rubidium niobium arsenide Rb7NbAs4 [Pmn21], 300 K / ML-r2SCAN / isotopically pure lattice thermal conductivity 0.35 W/(m K)
Ga4SiO8 [C2/m] / ML-r2SCANh / static permittivity 10.7